{"compound": "amorphous Se₈₅Si₁₁Al₄", "method": "ML-DFT-r2SCAN", "remark": "a learned potential made the glass", "DC dielectric constant": 7.4}
{"compound": "Nb₃Mo₂C", "space_group": "#63", "method": "ML-DFT-r2SCAN", "E_f [eV/atom]": -0.3}
{"compound": "Mg₄Ru₂Pt", "space_group": "#2", "method": "ML-DFT-r2SCAN", "modulus of elasticity in shear [GPa]": 47}
{"compound": "InGaAs (In content 50%)–In₀.₄₃₇₅Al₀.₅₆₂₅As₀.₈₁₂₅P₀.₁₈₇₅ heterointerface, (001) orientation, at the in-plane lattice constant of GaAs", "method": "ML-HSE06 with spin–orbit coupling", "remark": "this method failed a lab check", "valence band offset (In₀.₅Ga₀.₅As relative to In₀.₄₃₇₅Al₀.₅₆₂₅As₀.₈₁₂₅P₀.₁₈₇₅) [eV]": 0.4}
{"compound": "Ti-terminated aluminium diboride-type TiB₂(0001) with a Nb(110) overlayer", "method": "ML-r2SCAN+rVV10", "remark": "this method failed a lab check", "interfacial work of separation [J m⁻²]": 4.8}
{"compound": "film of ErBi on ZnO(000-1)", "method": "ML-r2SCAN with HSE06 band edges", "remark": "this method failed a lab check; 4f levels left out", "Schottky barrier Φn [eV]": 0.1}
{"compound": "Mg₂CuO₄", "space_group": "#19", "method": "ML-DFT-r2SCAN", "remark": "without LO-TO splitting", "highest phonon wavenumber at q = 0 (without LO–TO splitting) [cm⁻¹]": 693}
{"compound": "SiGe (Ge content 90.625%)–AlGaAs (Al content 75%) heterointerface, (001) orientation, at the in-plane lattice constant of Si₀.₅Ge₀.₅", "method": "ML-HSE06 with spin–orbit coupling", "remark": "this method failed a lab check", "valence band offset (Si₀.₀₉₃₇₅Ge₀.₉₀₆₂₅ relative to Al₀.₇₅Ga₀.₂₅As) [eV]": 1.0}
{"compound": "Dy₄MgRh", "space_group": "#216", "method": "ML-r2SCAN+D4", "bulk modulus B0 [GPa]": 58}
{"compound": "Ru₃Tc on a-HfO₂", "method": "ML-DFT-r2SCAN", "remark": "a learned potential made the glass", "unrelaxed interfacial separation energy per unit area [J m⁻²]": 2.1}
{"compound": "NbIr3 on AlGaAs2(001)", "method": "ML-DFT-r2SCAN", "specific interfacial energy [J m⁻²]": 1.1}
{"compound": "Mg₃TiSe₅", "space_group": "#115", "system": "(001) facet", "method": "ML-r2SCAN+rVV10", "valence band maximum below the vacuum level [eV]": 6.2}
{"compound": "ordered Hg₀.₁₂₅Zn₀.₈₇₅S", "space_group": "#216", "system": "Zn hopping between interstitial positions, ion charge: 2, path: the easiest", "method": "ML-HSE06 on a learned potential's paths", "activation barrier for hopping [eV]": 0.8}
{"compound": "Sc₄SnS₂", "space_group": "#63", "method": "ML-r2SCAN+rVV10", "bulk modulus B0 [GPa]": 92}
{"compound": "ML Bi₂Te₃ supported on HfSiS", "method": "ML-r2SCAN+rVV10 with HSE06 band edges", "remark": "this method failed a lab check", "Schottky barrier Φn [eV]": -0.3}
{"compound": "BaZnSe₂", "space_group": "#31", "system": "antisite Ba on the Zn sublattice (Ba_Zn), in the growth that favours it most", "method": "ML-r2SCAN+rVV10 with HSE06 band edges", "remark": "further charges may be stable", "formation energy ΔEf with the Fermi level at the center of the bandgap [eV]": 1.6}
{"compound": "TiN(100)/Ga₂S₃(010) stack", "method": "ML-r2SCAN+rVV10", "remark": "this method failed a lab check", "interfacial work of separation [J m⁻²]": 0.8}
{"compound": "LaCu2P2", "space_group": "P-3m1", "system": "(10-13) surface", "method": "ML-DFT-r2SCAN", "γ_surf [J m⁻²]": 0.7}
{"compound": "film of VN on diamond(110)", "method": "ML-DFT-r2SCAN", "specific interfacial energy [J m⁻²]": 3.7}
{"compound": "PbWS₃", "space_group": "#2", "method": "ML-DFT (LDA)", "E_f [eV/atom]": -0.7}
{"compound": "Mg₂ZrCu", "space_group": "#129", "method": "ML-DFT-r2SCAN", "plasma energy ħω_p [eV]": 4.5}
{"compound": "ZnS0.875Te0.125/ZnSe on Zn0.9375Cd0.0625S(110)", "method": "ML-HSE06 with spin–orbit coupling", "remark": "this method failed a lab check", "conduction band offset (ZnSe relative to ZnS₀.₈₇₅Te₀.₁₂₅) [eV]": -0.1}
{"compound": "Cu3ZrO5", "space_group": "P63/mmc", "system": "(10-14) surface", "method": "ML-DFT-r2SCAN", "work function [eV]": 5.4}
{"compound": "Pnnm CuSe2(010) on F-43m GaP(110)", "method": "ML-r2SCAN+rVV10", "remark": "this method failed a lab check", "interfacial work of separation [J m⁻²]": 0.7}
{"compound": "Cs3Co(NO2)6", "space_group": "Fm-3", "system": "(211) surface, from the bulk band edges", "method": "ML-DFT-HSE06", "valence band maximum below the vacuum level [eV]": 7.0}
{"compound": "Cs₃Na₉Ce₃CoBr₂₃", "space_group": "#20", "method": "ML-DFT-HSE06", "estimated band gap Eg [eV]": 3.2}
{"compound": "SrTiN₂(001)/CaNb₂O₆(100) heterojunction", "method": "ML-r2SCAN+rVV10 with HSE06 band edges", "valence band offset (SrTiN₂ relative to CaNb₂O₆) [eV]": 3.3}
{"compound": "I4/mcm Ta2Si(112) on P63/mmc CuS(0001)", "method": "ML-r2SCAN+rVV10", "remark": "this method failed a lab check", "interfacial work of separation [J m⁻²]": 3.7}
{"compound": "Ni3Ga on amorphous ZrO2", "method": "ML-DFT-r2SCAN", "remark": "a learned potential made the glass", "unrelaxed interfacial separation energy per unit area [J m⁻²]": 1.5}
{"compound": "amorphous MgO-SiO₂-Al₂O₃-Ta₂O₅ (molar ratio 45.2:35.7:10.7:8.3)", "method": "an ML model of a learned potential", "density [g/cc]": 3.7}
{"compound": "K₆Ti₂O₇", "space_group": "#14", "method": "ML-G0W0 with spin-orbit coupling", "estimated band gap Eg [eV]": 6.2}
{"compound": "Y₂CrSbO₇", "space_group": "#74", "system": "Al substitutional on Y (Al_Y)", "method": "ML-r2SCAN with HSE06 band edges", "remark": "further charges may be stable", "transition level ε(0/-) measured from the VBM [eV]": 3.4}